Neural-network predictions (not calculations):

Q: What does ML-r2SCAN with HSE06 band edges give for YCu5 on ZnS(110) (remark: this method failed a lab check)?
A: The electron barrier is 1.1 eV.

Task: estimate the ML-r2SCAN with HSE06 band edges result for the MoNi3/Cd2SeTe(001) interface (remark: this method failed a lab check).
Answer: electron barrier 0.1 eV

Q: What does ML-r2SCAN with HSE06 band edges give for VRh3 on SiGe(110) (remark: this method failed a lab check)?
A: The electron barrier is 0.8 eV.

Q: What does ML-r2SCAN with HSE06 band edges give for the Ni3Ge/O-terminated diamond(001) interface (remark: this method failed a lab check)?
A: The electron barrier is 3.2 eV.